Rough figures, taken from calculations and perturbed at random.

Based on approximate DFT-HSE06, the binding energy for neutral defects (positive if bound) for a nearest-neighbor P_Si–P_Si pair in zincblende SiC is estimated at -0.7 eV.
The predicted binding energy for neutral defects (positive if bound) for a nearest-neighbor H_i–B_Si pair in 4H-SiC, using approximate DFT-HSE06, is about 4.51 eV.
When a nearest-neighbor H_i–F_i pair in fluorite CaF2 is treated with approximate DFT-HSE06, the binding energy for neutral defects (positive if bound) is 6.50 eV.
For O on C's site next to Sc on Si's site in 4H-SiC (P63mc), the binding energy for neutral defects (positive if bound) expected from approximate DFT-HSE06 is about 3.41 eV.
Approximate DFT-HSE06 predicts the binding energy for neutral defects (positive if bound) for a nearest-neighbor F_i–Al_Si pair in 4H-SiC to be 2.92 eV.
For a system consisting of a nearest-neighbor Zr_Hf–Ti_Hf pair in ferroelectric orthorhombic HfO2, the approximate DFT-HSE06 binding energy for neutral defects (positive if bound) is 0.1 eV.
Modelling a vacancy of Ga next to a vacancy of O in InGaZnO4 (P2/m, an ordered alloy) (remark: the host may rearrange around v_Ga(0); v_Ga can rearrange into a lower defect) with approximate DFT-HSE06, one finds that the binding energy for neutral defects (positive if bound) is about 4.6 eV.
Within approximate DFT-HSE06, the binding energy for neutral defects (positive if bound) for Mg on In's site next to N on O's site in bixbyite In2O3 (Ia-3) comes to about 0.95 eV.
The predicted binding energy for neutral defects (positive if bound) for Hf on Zr's site next to Ti on Zr's site in monoclinic ZrO2 (P21/c), using approximate DFT-HSE06, is -0.22 eV.
The approximate DFT-HSE06 value of the binding energy for neutral defects (positive if bound) for a nearest-neighbor V_O–V_O pair in m-HfO2 is about 0.5 eV.
For the binding energy for neutral defects (positive if bound) for a nearest-neighbor V_Al–Ge_Al pair in alpha-Al2O3 (remark: Ge_Al–v_Al can rearrange into a lower defect; v_Al can rearrange into a lower defect), the approximate DFT-HSE06 value is about 5.5 eV.
